Machine-learning estimates, not calculations

We ran ML-HSE06 on an extra Fe atom between lattice sites next to the In-on-Hf substitution in monoclinic HfO2 and found that its binding energy (attraction positive) for In_Hf(-1) + Fe_i(-2) → In_Hf–Fe_i(-3) is 0.2 eV.